Surrogate-model predictions

| crystal | system | method | remark | transition level above valence band (+2/+1) [eV] |
|---|---|---|---|---|
| bixbyite Y2O3 | Sn on the Y sublattice paired with the Mn interstitial at nearest-neighbour distance | ML-predicted HSE06 | shallow levels aren't counted | 3.34 |